Machine-learning estimates, not calculations

Formula; Symmetry; Case; Theory; Remark; Result
4H-SiC; -; Al on Si's site next to N on C's site; estimated HSE06; -; energy gain upon Al_Si(-1) + N_C(+1) → Al_Si–N_C(0) 0.96 eV
cubic Y2O3; -; single Ti atom replacing Y paired with the Y vacancy at nearest-neighbour distance; estimated HSE06; -; binding energy when E_F lies at the conduction band's bottom -0.25 eV
C; Fd-3m; complex of Ga substituting for C and interstitial K; ML-predicted HSE06; -; Fermi-level-dependent binding energy at mid-gap 1.26 eV
alpha-GaN; -; Mo on Ga's site next to Zn on Ga's site; estimated HSE06; -; pair binding energy for a Fermi level at mid-gap 0.98 eV
bulk 2H-WS2; -; single W vacancy immediately neighbouring a single Si atom replacing W; ML-predicted HSE06; shallow levels aren't counted; -1/-2 charge-state transition energy above the VBM 0.64 eV
silicon; -; mobile interstitial Cr carrying total charge +1; ML-predicted HSE06; -; hopping barrier for long-range diffusion 0.73 eV
θ-Al2O3; -; Si_Al-Si_Al complex; ML-HSE06; -; pair binding energy at total charge +2 -0.5 eV
β-Ga2O3; -; manganese on the gallium site beside gallium on the oxygen site; ML-estimated HSE06; -; binding energy (positive if they attract) (Ga_O(+3) + Mn_Ga(+1) → Ga_O–Mn_Ga(+4)) 1.34 eV
cubic CdTe; -; As on Cd's site next to Sb on Cd's site; ML-HSE06; shallow levels aren't counted; +2/0 level relative to the VBM 0.89 eV
rhombohedral LaAlO3; R-3c; interstitial vanadium (V, which isn't a vacancy) next to interstitial vanadium (V, which isn't a vacancy); ML-HSE06; -; binding energy (positive if they attract) (vanadium_i(+3) + vanadium_i(+3) → vanadium_i–vanadium_i(+6)) -0.98 eV
monoclinic HfO2; P21/c; nearest-neighbor pair of niobium at a hafnium site and a Be_Hf substitution; ML-predicted HSE06; -; neutral binding energy 2.86 eV
rutile GeO2; -; 1NN complex of Mo substituting for Ge with B substituting for Ge; ML-HSE06; -; Fermi-level-dependent binding energy at the conduction band's bottom 0.41 eV
beta-Si3N4; P63/m; single Si vacancy next to one Hf atom in place of a host Si atom; surrogate HSE06; -; binding energy of the -4 complex 1.41 eV
YF3; Pnma; S migration by the interstitial mechanism, orthorhombic, charge +2; ML-estimated r2SCAN; -; diffusion barrier 1.26 eV
ZnSe; F-43m; Sb atom at an interstitial site in the -1 charge state, zinc-blende; ML-r2SCAN; -; migration barrier 0.76 eV
InGaAs2; -; interstitial Sn atoms [+4], ordered zinc-blende; ML-HSE06; -; migration barrier 1.56 eV
wurtzite AlN; -; complex of Y substituting for Al and a single Zn atom replacing Al at nearest-neighbour separation; surrogate HSE06; -; binding energy, neutral complex from neutral partners 0.16 eV
hafnon (HfSiO4); -; nearest-neighbor pair of P in place of one Si atom and Na in place of one Si atom; estimated HSE06; shallow levels aren't counted; 0/-1 ionization level above the VBM 2.25 eV
ZnTe; F-43m; vacancy-assisted Sn on Zn sites (with V_Zn) in charge state 0, zinc-blende; ML-estimated HSE06; -; migration barrier 1.59 eV
InGaZnO4; P2/m; Ge on Ga's site next to Zn on Ga's site, an ordered alloy; surrogate HSE06; -; binding energy (positive if they attract) (Ge_Ga(+1) + Zn_Ga(0) → Ge_Ga–Zn_Ga(+1)) 0.12 eV
anatase TiO2; I41/amd; interstitial K adjacent to the Mg-on-Ti substitution; surrogate HSE06; shallow levels aren't counted; transition level above valence band (+1/-1) 1.06 eV
zinc-blende GaAs; F-43m; Li on the Ga site paired with a H atom at an interstitial site; ML-HSE06; -; equilibrium binding energy at mid-gap 1.35 eV
cubic Sc2O3; Ia-3; nearest-neighbour configuration of a single B atom replacing Sc and the N-on-O substitution; ML-estimated HSE06; -; neutral complex dissociation energy 0.75 eV
tetragonal SrTiO3; -; nearest-neighbour pair of one Y atom in place of a host Sr atom and the W-on-Ti substitution; estimated HSE06; -; binding energy (positive if they attract) (Fermi level at the conduction band's bottom) -0.11 eV
GaP; -; Sn interstitial in the 0 charge state, zinc-blende; estimated r2SCAN; -; long-range migration barrier 0.81 eV
litharge-type SnO; -; nearest-neighbour configuration of Si on the Sn sublattice and N occupying one O site; estimated HSE06; shallow levels aren't counted; ε(+1/0) − E_V 0.2 eV
zinc-blende InP; F-43m; Y-on-In substitution with a single Sb atom replacing In as its nearest neighbour; surrogate HSE06; shallow levels aren't counted; +2/+1 level, VBM-referenced 0.82 eV
zinc-blende GaSb; -; vacancy-mediated Nb_Ga (V_Ga partner) with charge -1; estimated r2SCAN; -; migration barrier 1.81 eV
germanium; -; nearest-neighbour pair of Sn at a site normally held by Ge and an interstitial F atom; ML-predicted HSE06; -; binding energy associated with Sn_Ge(0) + F_i(+1) → Sn_Ge–F_i(+1) -0.02 eV
2H-MoS2; P63/mmc; substitutional Lu on the Mo sublattice paired with a Mn_Mo substitution; ML-estimated HSE06; -; pair binding energy for a Fermi level at the conduction band's bottom -0.4 eV
AlAs; -; interstitially diffusing Co in charge state -1, zinc-blende; ML-predicted r2SCAN; -; kinetic barrier to long-range diffusion 0.66 eV
SiO2; -; Te_O-V_O pair in charge state +2, α-quartz; surrogate r2SCAN; -; long-range migration barrier 4.08 eV